# Predictions of a model fitted to DFT (not first-principles results)

Bi2PdThSe6 (space group C2/c) by ML-r²SCAN+rVV10 -> formation energy -0.8 eV per atom
SiBOxNy glass (Si:B = 93:7, O:N = 62:38) by ML-r²SCAN+rVV10 (remark: a learned potential made the glass) -> Young's modulus 126 GPa
(11-20)-oriented Pt2In3 surface (space group P3m1) by ML-r2SCAN meta-GGA -> work function 4.5 eV
ruthenium (space group P63/mmc), Sc in dilute solid solution by ML-r2SCAN meta-GGA -> heat of solution from its element -0.1 eV
RuBrCl2 (space group Ama2) by ML-r2SCAN meta-GGA -> estimated band gap 0.1 eV
CePuBeH7 (space group Imm2) by ML-r2SCAN meta-GGA -> estimated band gap 0.0 eV
Ba0.5Ca0.5HfO3/SrZrO3 on GdScO3(001) by an ML model of a dielectric-dependent hybrid + SOC (remark: this method failed a lab check) -> hole barrier from the first layer into the second 0.0 eV
interface of In0.125Al0.875As0.25P0.75 with GaAs1−xPx (x = 0.875) (substrate: Al0.5Ga0.5P(001)) by ML-HSE06 + SOC (remark: this method failed a lab check) -> hole barrier from the first layer into the second -0.3 eV
Hf3RhAl3Ge2 (space group P-62m) by ML-r2SCAN meta-GGA -> bulk modulus 144 GPa
interface of In0.3125Ga0.6875As0.75Sb0.25 with InxAl1−xP (x = 0.9375) (substrate: InP(001)) by ML-HSE06 + SOC (remark: this method failed a lab check) -> electron barrier from the first layer into the second 0.3 eV
interface of gallium arsenide with InxGa1−xP (x = 0.75) (substrate: In0.25Ga0.75As(001)) by ML-HSE06 + SOC (remark: this method failed a lab check) -> electron barrier from the first layer into the second 0.1 eV
Ba2AgScO4 (space group P4/mmm) by ML-DD-r²SCANH with spin-orbit coupling -> estimated band gap 4.0 eV
magnesium silicon nitride (space group R-3m) by ML-r²SCAN and r²SCAN+rVV10 -> static dielectric constant 16
Ni4Nd3CoO12 (space group Im-3m) by ML-r2SCAN meta-GGA (remark: 4f levels left out) -> estimated band gap 0.0 eV
(101)-oriented Th2Rh2Hg surface (space group P4/mbm) by ML-r²SCAN+rVV10 -> surface energy 1.5 J/m²
Sc2Al9CrSe12S6 (space group R3) by ML-r²SCAN and r²SCAN+rVV10 -> electronic permittivity 5.6
rock salt-type zirconium nitride (001)–rhenium(0001) interface by ML-r²SCAN+rVV10 (remark: this method failed a lab check) -> work of separation 3.2 J/m²
Ba7BeFe6F34 (space group C2/m) by ML-HSE06 hybrid DFT -> estimated band gap 4.9 eV
calcium (space group Fm-3m), Ir in dilute solid solution by ML-r2SCAN meta-GGA -> heat of solution from its element -0.3 eV
Ba3Lu2O6 (space group R-3c) by ML-r²SCAN+U -> shear modulus 47 GPa
Ti-ended 211 MAX-type Ti2AlN(0001)–AgMg(110) interface by ML-r²SCAN+rVV10 (remark: this method failed a lab check) -> work of separation 3.2 J/m²
Fm-3m LaSb(100) on Cc BiScO3(010) by ML-r²SCAN+rVV10 with HSE06 band edges (remark: this method failed a lab check) -> electron barrier 0.5 eV
CaY2MgIn2 (space group Cmmm) by ML-r2SCAN meta-GGA -> estimated band gap 0.0 eV
YPd4 (space group Imma) by ML-r2SCAN meta-GGA -> resistivity at 300 K 14 μΩ cm
Fm-3m Al(110) on I-42d ZnGeP2(110) by ML-r²SCAN+rVV10 with HSE06 band edges (remark: this method failed a lab check) -> electron barrier 1.1 eV
C2/c SrAl4O7(110) on Fm-3m YH2(111) by ML-r²SCAN+rVV10 (remark: this method failed a lab check) -> work of separation 1.6 J/m²
silicon(100) covered by PtCoO2(01-12) by ML-r²SCAN+rVV10 (remark: this method failed a lab check) -> work of separation 2.5 J/m²
TiGaSe2 (space group R-3m) by ML-r²SCAN+D4 -> bulk modulus 43 GPa
(0001)-oriented YbMg2FeH8 surface (space group P-3m1) by an ML model of the study of adsorption in HSE06+D4 (starting from r²SCAN's structures) -> adsorption energy of H by HSE06+D4 0.0 eV
PmGeVO5 (space group Pmm2) by ML-r2SCAN meta-GGA -> mean electron effective mass 4 electron masses
FeAs2F8 (space group P-1) by ML-r²SCAN+U+rVV10 (remark: without LO-TO splitting) -> highest zone-center phonon frequency 646 cm⁻¹
o-zirconium(IV) nitride, Be interstitial by an ML model of the study of a defect (r²SCAN, against HSE06's band edges) (remark: further charges may be stable) -> defect's formation energy in mid-gap, under the growth that favours it 0.7 eV